All values below are estimates from a machine-learned model of what the named method would give, not calculations or measurements. Some random noise has been added.

At the ML-r²SCAN level, the bulk-to-interface transfer energy (dopant energy at the best interface site minus that in the semiconductor) for P on a host lattice site at an interface site in the amorphous Al₂Hf₂O₇/Si(001) stack (remark: an idealized interface; a learned potential made the glass) is -0.9 eV.
The ML-r²SCAN data give the work of separation (relaxed separated slabs minus the joined interface, per unit area, with the impurity on its preferred side) for a film of CuAu(101) on calcium hexaboride-type YB₆(111) with 4.3e14 atoms/cm² of H at the interface (remark: not checked against measurements) as about 1.3 J/m^2.
For Mg₂La on Si(111) with As substituting for Si at the interface (remark: an idealized interface), the segregation energy (best interface site versus semiconductor bulk, negative values favour pile-up) at the ML-r²SCAN level of theory is -1.96 eV.
The ML-HSE functional places the binding energy (positive if they attract) (between neutral defects) for a Sb–vacancy defect pair (Sb_Ge–v_Ge) in zinc-blende Si0.5Ge0.5 (alloy with ordered site occupancy) at 1.60 eV.
If you need the E_bind for neutral pair from neutral constituents (> 0 is attractive) for the complex formed by tantalum at an interstitial site and lithium at an interstitial site in zirconium(IV) silicate (ZrSiO₄) (I4₁/amd, No. 141), ML-HSE gives about -0.27 eV.
Our ML-r²SCAN estimate of the interfacial segregation energy (energy at the preferred interface site, taking the semiconductor interior as zero) for the YZn₃/Si(110) heterointerface hosting the Mo interstitial (remark: an idealized interface) is about -1.71 eV.
Our ML-HSE estimate of the association energy for neutral pair from neutral constituents (positive means attraction) for Sb on Si's site next to interstitial Co in diamond cubic Si (Fd-3m) is about 0.6 eV.
Entry for interstitial B next to interstitial Mo in ZrSiO4 (I41/amd): ML-HSE binding energy (positive if they attract) (between neutral defects) = 1.85 eV.
For a film of Au(001) on Fe2P-type Pd₂Si(0001) with 8.3e14 O atoms per square centimetre at the interface (remark: not checked against measurements), we find the ML-r²SCAN relaxed work of separation (cost per unit area of detaching the film, with the impurity on the more favourable face) to be 0.4 J/m^2.
We consider the W(110)/anti-CdI2-type Ta₂C(011̄1) interface after the addition of N at 5.7 atoms per nm² (remark: this method has passed no lab check, and failed one on pairs that react), for which the ML-r2SCAN+rVV10 work of separation (relaxed separated slabs minus the joined interface, per unit area, with the impurity on its preferred side) is about 4.09 J/m^2.
